Estimates, from a fitted model

Columns: ML-estimated bandgap [electron-volts]; ML-estimated Young's modulus [gigapascals]; ML-estimated formation enthalpy [eV/atom]; ML-estimated total thermal conductivity [W/(m K)]
RbSbSe3Zn is 1.8, 29.3, -0.77, 0.66
lithium manganese iron oxide Li2Mn0.94Fe0.06O3 is 1.8, 184, -2.1, 3.63
monoclinic sodium bismuth samarium selenide NaBi0.85Sm0.15Se2 [P2_1, monoclinic] is 0.8, 47.2, -0.9, 0.54
iron cadmium phosphide FeCd3P3 is 0.80, 84, -0.24, 2.39
Si0.8Sn0.2 is 0.79, 123, 0.02, 28.9
CrCl2.95F0.05 is 2.1, 39.8, -1.4, 2.06
Cu2GeSe1.08S1.92 is 1.4, 77, -0.35, 1.54
V0.01CoBi0.99O2.968 is 1.8, 103, -1.3, 3.07